# Values estimated by a neural network for possibly hypothetical materials

ML-DFT-r2SCAN run on orthorhombic TaMnBaN₃ (space group Pna2₁) finished: energy of formation = -1.11 eV per atom
ML-DFT-HSE06 run on orthorhombic FeNi₂YSr₂O₇ (space group Ima2) finished: predicted band gap = 2.69 eV